A fitted model's guesses for materials that may not exist (not simulated directly)

Q: What does ML-r²SCAN give for the (111) face of Ti2NbMn3 intermetallic (No. 123)?
A: The specific surface energy is 2.26 J m⁻².

Task: estimate the ML-r²SCAN result for the (11-21) face of AsAuHg4 (No. 174).
Answer: specific surface energy 0.24 J m⁻²

Q: What does ML-r²SCAN give for the (21-30) surface of LiCl (P63/mmc)?
A: The specific surface energy is 0.27 J m⁻².

Q: What does ML-r²SCAN give for the (101) face of GeRuSiO6 (No. 1)?
A: The specific surface energy is 1.17 J m⁻².

Task: estimate the ML-r2SCAN+rVV10 result for the (010) face of Pt2AlTe3 (platinum aluminum telluride) (No. 9).
Answer: specific surface energy 0.62 J m⁻²

Task: estimate the ML-r²SCAN result for the (101) face of CoTi2N3 (cobalt titanium nitride) (No. 139).
Answer: specific surface energy 1.80 J m⁻²

Q: What does ML-r2SCAN+rVV10 give for the (001) face of Hg5Ga2S8 (mercury gallium sulfide) (No. 119)?
A: The specific surface energy is 0.34 J m⁻².

Task: estimate the ML-r2SCAN+rVV10 result for the (112) face of La4FeBi2 intermetallic (No. 122).
Answer: specific surface energy 0.89 J m⁻²